ML estimates for possibly hypothetical materials.

Crystal & Symmetry & Functional & Longitudinal sound velocity [km/s] \\
\hline
tetragonal Pt₅Zn₄Ga & P4/mmm & ML-r2SCAN meta-GGA & 4.4 \\
rhombohedral AgIn₄SnS₈ & R3m & ML-r2SCAN meta-GGA & 4.4 \\